Approximate values from a learned model for materials that may not exist (not first-principles results):

Crystal	Space group	Method	Electronic permittivity
In2Po3	Cc	ML-DFT-HSE06	12